Datasheet — Co17N3Yb2
ML-estimated modulus of compression ........ 210 GPa